ML-r2SCAN+rVV10 gives a (121)-oriented In6Rh5Li surface in Pmmn, orthorhombic a work function of 4.46 eV.

ML-r2SCAN meta-GGA predicts that crystalline HfAlN2 on amorphous ZrO2 (remark: a learned potential made the glass; this method failed a lab check) has an effective work function of 3.60 eV.

ML-r2SCAN meta-GGA predicts that Sb-Se-As-Te glass (32 at.% Se, 17 at.% As and 16 at.% Te, balance Sb) (remark: a learned potential made the glass) has a static dielectric constant of 31.7.

ML-r2SCAN meta-GGA gives VNa2RbO4 in I-42m, tetragonal an energy of formation of -2.34 eV per atom.

ML-r2SCAN meta-GGA predicts that dilute-limit Sc incorporation in Ir in Fm-3m, cubic has a heat of solution from its element of -2.41 eV.

ML-r2SCAN meta-GGA gives a Mn electrode on a-ZrO2 (remark: a learned potential made the glass; this method failed a lab check) an effective work function of 4.20 eV.

ML-r2SCAN meta-GGA predicts that Mg5GaTi6 in P2/m, monoclinic has a plasma frequency of 1.90 eV.

ML-r2SCAN meta-GGA gives Cu3La4O4S4 in I-42m, tetragonal a bulk modulus of 84 GPa.

ML-HSE06 + spin-orbit coupling gives In0.0625Al0.9375P/GaAs on GaAs0.375P0.625(001) (remark: this method failed a lab check) a hole barrier from the first layer into the second of -1.17 eV.

ML-r2SCAN meta-GGA gives a (001)-oriented NbPb2Cl6 surface in C2/m, monoclinic an ionization potential of 4.86 eV.

ML-r2SCAN with HSE06 band edges gives the Ca vacancy (V(Ca)) in Bi4Zn6Ca7O23 in R-3m, rhombohedral (remark: further charges may be stable) a transition level above valence band (0/-1) of 0.80 eV.

ML-r2SCAN+rVV10 gives Nb5ScZr2La2Ba2O13 in Pmmm, orthorhombic a shear modulus of 106 GPa.

ML-r2SCAN meta-GGA gives Te-Ga-Ge-As glass (15 at.% Ga, 8 at.% Ge and 7 at.% As, balance Te) (remark: a learned potential made the glass) a static dielectric constant of 24.8.

ML-HSE06 hybrid DFT gives a (114)-oriented ordered Cd0.25Zn0.75Te surface in P-4m2, tetragonal (from the bulk band edges) an ionization potential of 5.59 eV.

ML-r2SCAN meta-GGA predicts that VRh on α-Ga2O3(0001) has an interface energy of 0.46 J/m².

ML-RPBE gives a (101)-oriented Ni4Nb5 surface in P41212, tetragonal an adsorption energy of Cl by RPBE of -2.19 eV.